ML-r2SCAN with HSE06 band edges gives a vacancy on the Ge sublattice (V(Ge)) in GaGe in P2_13, No. 198 (at the chemical potential limit most favorable to the defect) (remark: further charges may be stable) a formation energy ΔEf with the Fermi level at the center of the bandgap of 1.20 eV.
ML-r2SCAN with HSE06 band edges predicts that a Mg-on-N antisite (Mg(N)) in MgSr2N2 in I4/mmm, No. 139 (at the chemical potential limit most favorable to the defect) (remark: further charges may be stable) has a formation energy ΔEf with the Fermi level at the center of the bandgap of 2.53 eV.